Estimates from a network trained on simulations for possibly hypothetical materials.

According to ML-r2SCAN with HSE06 band edges, the interface between HfIr3 and ZnO(0001) (remark: this method failed a lab check) has an n-type Schottky barrier height of -0.71 eV.
According to ML-r2SCAN with HSE06 band edges, the interface between Pt2Si and β-Ga2O3(001) (remark: this method failed a lab check) has an n-type Schottky barrier height of 0.56 eV.
According to ML-r2SCAN with HSE06 band edges, the interface between Sc2Pt and GaN(0001) (remark: this method failed a lab check) has an n-type Schottky barrier height of 0.73 eV.
At the ML-r2SCAN with HSE06 band edges level, the interface between NbNi3 and AlN(000-1) (remark: this method failed a lab check) shows an n-type Schottky barrier height of 2.55 eV.
According to ML-r2SCAN with HSE06 band edges, ZrRu on AlN(0001) (remark: this method failed a lab check) has an n-type Schottky barrier height of 2.52 eV.
According to ML-r2SCAN with HSE06 band edges, the interface between Sc5Si3 and O-terminated diamond(111) (remark: this method failed a lab check) has an n-type Schottky barrier height of 3.57 eV.
According to ML-r2SCAN with HSE06 band edges, the interface between Y and 3C-SiC(110) (remark: this method failed a lab check) has an n-type Schottky barrier height of 0.66 eV.
At the ML-r2SCAN with HSE06 band edges level, the interface between ScCu and BeTe(001) (remark: this method failed a lab check) shows an n-type Schottky barrier height of 1.22 eV.
At the ML-r2SCAN with HSE06 band edges level, the interface between TaNi2Ga and ZnO(0001) (remark: this method failed a lab check) shows an n-type Schottky barrier height of -0.74 eV.
At the ML-r2SCAN with HSE06 band edges level, the interface between SrSi and GaAs(001) (remark: this method failed a lab check) shows an n-type Schottky barrier height of 0.41 eV.
At the ML-r2SCAN with HSE06 band edges level, the interface between PtZn and Si(111), with segregated B (remark: this method failed a lab check) shows an n-type Schottky barrier height of 0.83 eV.
At the ML-r2SCAN with HSE06 band edges level, the interface between NbRh and AlGaN2(0001) (remark: this method failed a lab check) shows an n-type Schottky barrier height of 1.55 eV.
According to ML-r2SCAN with HSE06 band edges, the interface between PtGe and InAlAs2(001) (remark: this method failed a lab check) has an n-type Schottky barrier height of 0.64 eV.
According to ML-r2SCAN with HSE06 band edges, the interface between Pd3Sn and Si(001), with segregated P (remark: this method failed a lab check) has an n-type Schottky barrier height of 0.47 eV.
At the ML-r2SCAN with HSE06 band edges level, the interface between IrO2 and AlN(0001) (remark: this method failed a lab check) shows an n-type Schottky barrier height of 3.85 eV.
According to ML-r2SCAN with HSE06 band edges, the interface between Ti5Sn3 and α-Ga2O3(0001) (remark: this method failed a lab check) has an n-type Schottky barrier height of 0.13 eV.
At the ML-r2SCAN with HSE06 band edges level, NiBi2 on AlN(0001) (remark: this method failed a lab check) shows an n-type Schottky barrier height of 2.29 eV.
According to ML-r2SCAN with HSE06 band edges, the interface between Ta2B and Si(111), with segregated C (remark: this method failed a lab check) has an n-type Schottky barrier height of 0.51 eV.
At the ML-r2SCAN with HSE06 band edges level, ZrIr2 on 6H-SiC(000-1) (remark: this method failed a lab check) shows an n-type Schottky barrier height of 0.98 eV.
According to ML-r2SCAN with HSE06 band edges, YZn3 on 3C-SiC(001) (remark: this method failed a lab check) has an n-type Schottky barrier height of 0.41 eV.
At the ML-r2SCAN with HSE06 band edges level, MgAg on GaN(000-1) (remark: this method failed a lab check) shows an n-type Schottky barrier height of 0.83 eV.
At the ML-r2SCAN with HSE06 band edges level, the interface between Pd3Sn and AlN(0001) (remark: this method failed a lab check) shows an n-type Schottky barrier height of 2.64 eV.
At the ML-r2SCAN with HSE06 band edges level, NbPd3 on O-terminated diamond(001) (remark: this method failed a lab check) shows an n-type Schottky barrier height of 3.05 eV.
At the ML-r2SCAN with HSE06 band edges level, the interface between VIr and GaAs(001) (remark: this method failed a lab check) shows an n-type Schottky barrier height of 0.60 eV.
According to ML-r2SCAN with HSE06 band edges, Y5Ge3 on 4H-SiC(0001) (remark: this method failed a lab check) has an n-type Schottky barrier height of 1.05 eV.
According to ML-r2SCAN with HSE06 band edges, the interface between TaGe2 and 3C-SiC(001) (remark: this method failed a lab check) has an n-type Schottky barrier height of 0.49 eV.
According to ML-r2SCAN with HSE06 band edges, the interface between CoPt3 and AlGaN2(000-1) (remark: this method failed a lab check) has an n-type Schottky barrier height of 2.18 eV.
At the ML-r2SCAN with HSE06 band edges level, the interface between HfNi2Ga and H-terminated diamond(110) (remark: this method failed a lab check) shows an n-type Schottky barrier height of 4.91 eV.
At the ML-r2SCAN with HSE06 band edges level, the interface between LaS and 6H-SiC(000-1) (remark: this method failed a lab check) shows an n-type Schottky barrier height of 2.55 eV.
At the ML-r2SCAN with HSE06 band edges level, the interface between ScIn3 and CdS(0001) (remark: this method failed a lab check) shows an n-type Schottky barrier height of -0.27 eV.
According to ML-r2SCAN with HSE06 band edges, the interface between LaPd3 and InGaAs2(110) (remark: this method failed a lab check) has an n-type Schottky barrier height of -0.05 eV.
According to ML-r2SCAN with HSE06 band edges, the interface between ZrNi2Si2 and ZnS(001) (remark: this method failed a lab check) has an n-type Schottky barrier height of 1.27 eV.